{"compound": "tetragonal Mg₂SnSb₂Se", "space_group": "I4̄m2", "system": "temperature: 300", "method": "ML-r2SCAN meta-GGA", "mean κ_lat at room temperature with no phonon–isotope scattering (r2SCAN phonon BTE) [W m-1 K-1]": 8.4}
{"compound": "rhombohedral LiDySe₂", "space_group": "R3̄m", "system": "absolute temperature 300 K", "method": "ML-r2SCAN meta-GGA", "isotopically pure lattice thermal conductivity [W m-1 K-1]": 2.32}
{"compound": "FrAuPo", "space_group": "P63", "system": "at 300 K", "method": "ML-r2SCAN meta-GGA", "isotopically pure lattice thermal conductivity [W m-1 K-1]": 0.33}
{"compound": "orthorhombic Rb₂GeS₂", "space_group": "Cmc2₁", "method": "ML-r2SCAN+rVV10", "mean κ_lat at room temperature with no phonon–isotope scattering (r2SCAN phonon BTE) [W m-1 K-1]": 0.85}
{"compound": "Sr3ZnAg2Sn4Te10", "space_group": "P-1", "method": "ML-r2SCAN+rVV10", "mean κ_lat at room temperature with no phonon–isotope scattering (r2SCAN phonon BTE) [W m-1 K-1]": 0.42}
{"compound": "Sr2IrSbO6", "space_group": "P21/c", "system": "temperature: 300", "method": "ML-r2SCAN meta-GGA", "mean κ_lat at room temperature with no phonon–isotope scattering (r2SCAN phonon BTE) [W m-1 K-1]": 3.8}
{"compound": "rhombohedral Na₃MnRh₃S₈", "space_group": "R3̄m", "method": "ML-r2SCAN+rVV10", "mean κ_lat at room temperature with no phonon–isotope scattering (r2SCAN phonon BTE) [W m-1 K-1]": 5.9}
{"compound": "orthorhombic LaScS₃", "space_group": "Pnma", "system": "temperature: 300", "method": "ML-r2SCAN meta-GGA", "mean κ_lat at room temperature with no phonon–isotope scattering (r2SCAN phonon BTE) [W m-1 K-1]": 2.45}
{"compound": "ThOs4As12", "space_group": "Im-3", "system": "temperature: 300", "method": "ML-r2SCAN meta-GGA", "mean κ_lat at room temperature with no phonon–isotope scattering (r2SCAN phonon BTE) [W m-1 K-1]": 5.1}
{"compound": "orthorhombic Mg₂Sc₄TaAg₃Te₁₂", "space_group": "Cmcm", "method": "ML-r2SCAN meta-GGA", "mean κ_lat at room temperature with no phonon–isotope scattering (r2SCAN phonon BTE) [W m-1 K-1]": 0.92}
{"compound": "tetragonal InAlSi₂S₆", "space_group": "I4/mcm", "method": "ML-r2SCAN+rVV10", "mean κ_lat at room temperature with no phonon–isotope scattering (r2SCAN phonon BTE) [W m-1 K-1]": 1.25}
{"compound": "orthorhombic MnNi₂O₃", "space_group": "Pnma", "system": "absolute temperature 300 K", "method": "ML-r2SCAN meta-GGA", "isotopically pure lattice thermal conductivity [W m-1 K-1]": 13.1}
{"compound": "Mg2AlSbO6", "space_group": "P21/c", "system": "at 300 K", "method": "ML-r2SCAN meta-GGA", "isotopically pure lattice thermal conductivity [W m-1 K-1]": 7.6}
{"compound": "BaBi2SiSe4", "space_group": "P1", "method": "ML-r2SCAN meta-GGA", "mean κ_lat at room temperature with no phonon–isotope scattering (r2SCAN phonon BTE) [W m-1 K-1]": 0.49}
{"compound": "monoclinic Cs₃BaTiF₉", "space_group": "P2₁/m", "system": "absolute temperature 300 K", "method": "ML-r2SCAN meta-GGA", "isotopically pure lattice thermal conductivity [W m-1 K-1]": 0.53}
{"compound": "BaSr2ScO4F", "space_group": "I4/mcm", "system": "at 300 K", "method": "ML-r2SCAN meta-GGA", "isotopically pure lattice thermal conductivity [W m-1 K-1]": 2.75}
{"compound": "triclinic Cu₅O₂(PO₄)₂", "space_group": "P1̄", "system": "absolute temperature 300 K", "method": "ML-r2SCAN meta-GGA", "isotopically pure lattice thermal conductivity [W m-1 K-1]": 2.18}
{"compound": "monoclinic Tl₃Cu₃V₂S₈", "space_group": "C2", "method": "ML-r2SCAN meta-GGA", "mean κ_lat at room temperature with no phonon–isotope scattering (r2SCAN phonon BTE) [W m-1 K-1]": 0.39}
{"compound": "tetragonal GeRuO₄", "space_group": "P4̄2₁m", "method": "ML-r2SCAN meta-GGA", "mean κ_lat at room temperature with no phonon–isotope scattering (r2SCAN phonon BTE) [W m-1 K-1]": 30.4}
{"compound": "monoclinic NaTaWN₄", "space_group": "P2/m", "method": "ML-r2SCAN meta-GGA", "mean κ_lat at room temperature with no phonon–isotope scattering (r2SCAN phonon BTE) [W m-1 K-1]": 7.6}
{"compound": "orthorhombic CuZn₂InS₄", "space_group": "Pmn2₁", "system": "temperature: 300", "method": "ML-r2SCAN meta-GGA", "mean κ_lat at room temperature with no phonon–isotope scattering (r2SCAN phonon BTE) [W m-1 K-1]": 12.8}
{"compound": "cubic Mg₂Sn", "space_group": "Fm3̄m", "system": "absolute temperature 300 K", "method": "ML-r2SCAN meta-GGA", "isotopically pure lattice thermal conductivity [W m-1 K-1]": 8.7}
{"compound": "tetragonal RbLiCdTe₂", "space_group": "I4̄m2", "method": "ML-r2SCAN+rVV10", "mean κ_lat at room temperature with no phonon–isotope scattering (r2SCAN phonon BTE) [W m-1 K-1]": 1.07}
{"compound": "orthorhombic Mg₁₄FeAlO₁₆", "space_group": "Pmmm", "system": "absolute temperature 300 K", "method": "ML-r2SCAN+U", "isotopically pure lattice thermal conductivity [W m-1 K-1]": 23.4}
{"compound": "BaAgP", "space_group": "I422", "system": "at 300 K", "method": "ML-r2SCAN+rVV10", "isotopically pure lattice thermal conductivity [W m-1 K-1]": 2.02}
{"compound": "K2Zn2Si8O19", "space_group": "C2", "method": "ML-r2SCAN meta-GGA", "mean κ_lat at room temperature with no phonon–isotope scattering (r2SCAN phonon BTE) [W m-1 K-1]": 1.47}
{"compound": "orthorhombic Si₂Ta₂O₉", "space_group": "Pmmn", "system": "temperature: 300", "method": "ML-r2SCAN meta-GGA", "mean κ_lat at room temperature with no phonon–isotope scattering (r2SCAN phonon BTE) [W m-1 K-1]": 11.6}
{"compound": "rhombohedral FeBr₃", "space_group": "R3̄", "system": "absolute temperature 300 K", "method": "ML-r2SCAN+U+rVV10", "isotopically pure lattice thermal conductivity [W m-1 K-1]": 2.16}
{"compound": "trigonal ZnFe₂ON₂", "space_group": "P3m1", "system": "temperature: 300", "method": "ML-r2SCAN meta-GGA", "mean κ_lat at room temperature with no phonon–isotope scattering (r2SCAN phonon BTE) [W m-1 K-1]": 25.9}
{"compound": "monoclinic ScGa₂AlSe₆", "space_group": "C2/c", "system": "absolute temperature 300 K", "method": "ML-r2SCAN+rVV10", "isotopically pure lattice thermal conductivity [W m-1 K-1]": 2.27}
{"compound": "tetragonal AlSbO₄", "space_group": "I4₁md", "system": "absolute temperature 300 K", "method": "ML-r2SCAN meta-GGA", "isotopically pure lattice thermal conductivity [W m-1 K-1]": 30.6}
{"compound": "Li2BeGeO4", "space_group": "Pna21", "method": "ML-r2SCAN meta-GGA", "mean κ_lat at room temperature with no phonon–isotope scattering (r2SCAN phonon BTE) [W m-1 K-1]": 20.6}